melt-quenched amorphous Nb<sub>27.4</sub>Ta<sub>1.1</sub>O<sub>71.4</sub> by ML-r2SCAN (remark: a learned potential made the glass) => static dielectric constant 24.6